Approximate values from a learned model for known or invented materials (not simulated directly):

| Formula | Space group | Functional | Remark | Result |
|---|---|---|---|---|
| Ni5Si3 | I4/mcm | ML-r2SCAN | - | average linear thermal expansion coefficient at 300 K 12.1 10⁻⁶/K |
| Fm-3m Ir(100) on Pm-3m UO3(100) | - | ML-r2SCAN+rVV10 with HSE06 band edges | this method failed a lab check | n-type Schottky barrier height 0.43 eV |
| orthorhombic O₅Ru₂Zr | Cmcm, No. 63 | ML-HSE06 | - | predicted energy band gap 0.64 eV |
| monolayer PtTe2 on In(001) | - | ML-r2SCAN+rVV10 with HSE06 band edges | this method failed a lab check | n-type Schottky barrier height 0.67 eV |
| tetragonal Mn₂MoSn₁₂TiZr₂ | P4̄m2, No. 115 | ML-r2SCAN | - | Drude plasma frequency 2.38 eV |
| trigonal MgNiO₆Pr₂ | P31c, No. 159 | ML-HSE06 | - | high-frequency dielectric constant 5.38 |
| SbSi₃/a-HfO₂ stack | - | ML-r2SCAN | a learned potential made the glass | unrelaxed Wad 1.38 J m⁻² |
| triclinic hafnium germanate (HfGeO₄) | P1̄, No. 2 | ML-r2SCAN | - | high-frequency dielectric constant 4.15 |